These calculated values have been blurred a little, so none is exact.

The approximate r2SCAN (VASP, relaxed) number for the shift of the electron barrier of C in a void of the film (site 1, with 1 Ti as neighbours) at a contact of amorphous Ti0.50(Si,Ge)0.50 on Si0.5Ge0.5, wide sample 9 is about 0.05 eV.
The entry for Sb on Ge's site next to Sb on Ge's site in rutile GeO2 (P42/mnm) records the approximate HSE06 binding energy (positive if they attract) (between neutral defects) as -0.27 eV.
The value we adopt for the approximate r2SCAN activation energy of diffusion of Pd migration by the vacancy mechanism in Cu (Fm-3m, fcc, on Cu's site, paired with a vacancy of Cu) is 2.58 eV.
For the segregation energy (from the interior of AlN) of O in place of N at the interface of AlN on GaN(0001) (0.71×10¹⁴ per cm²), approximate r2SCAN yields about 0.02 eV.
At the approximate HSE06 level, the binding energy (positive if they attract) (between neutral defects) for substitutional gallium on the cadmium site complexed with substitutional gallium on the cadmium site in zinc-blende CdTe is -0.32 eV.
The entry for the β-In0.25Ga1.75O3/β-Al0.25In0.5Ga1.25O3 heterojunction, (−201) orientation, at the in-plane lattice constant of β-In0.25Ga1.75O3 (remark: this method failed a lab check: barrier for holes) records the approximate dielectric-dependent hybrid + SOC hole barrier from the first layer into the second as -0.2 eV.
Using approximate r2SCAN, we find that the migration barrier (within the (0 0 1) plane) for O migration by the interstitial mechanism in BN (P63/mmc, hexagonal, charge 0) is about 1.11 eV.
The entry for substitutional vanadium on the silicon site complexed with the hydrogen interstitial in 4H-SiC (P6_3mc, no. 186) records the approximate r2SCAN transition level above valence band (+2/+1) as 0.68 eV.
For substitutional rhenium on the molybdenum site complexed with a sulfur-site vacancy in molybdenite (MoS2) (P6_3/mmc, no. 194) (remark: the donor level of Re_Mo is probably too deep), approximate HSE06 gives the binding energy (positive if they attract) (between neutral defects) as 1.0 eV.
In approximate HSE06, the binding energy (positive if they attract) (Fermi level at mid-gap) associated with Ag on Zn's site next to Cl on S's site in zinc-blende ZnS (F-43m) is about 0.82 eV.
Our approximate HSE06 estimate of the top of the highest hop in which the guest moves for migration of the Cu_Zn–V_Zn pair in wurtzite ZnO (P6_3mc, no. 186, q=-2, unpaired electrons: 1) is 1.19 eV.
According to approximate r2SCAN (VASP, unrelaxed), the segregation energy from the bulk for substitutional Ga on Si site 6 (2 Ti and 4 Si neighbours) in plane 2 of the a-Ti0.50Si0.50/Si contact (wide sample 3) equals -0.8 eV.
The hole barrier for a Ru(0001) [P6_3/mmc] contact on MgB7(011) [Imma] (remark: this method failed a lab check: a barrier's change between two metals on one substrate), according to approximate r2SCAN+rVV10 with HSE06 band edges, is 0.7 eV.
Based on approximate r2SCAN, the segregation energy (from the interior of GaAs) for Ge substituting for Al or Ga at the Al0.25Ga0.75As/GaAs(001) interface (1.56×10¹⁴ per cm²) is estimated at -0.01 eV.
With exchange and correlation described by approximate HSE06, the conduction band offset (Si0.5Ge0.5 less Ge) for the Si0.5Ge0.5/Ge(001) heterointerface (remark: the alloy is an ordered stand-in) is about -0.20 eV.
The approximate r2SCAN (VASP, relaxed) result for the segregation energy from the bulk of silicon contacted by amorphous Ti0.50Si0.50 (sample 11) with Sn in place of Si at site 1 of plane 3 (4 neighboring Si atoms) is 0.0 eV.
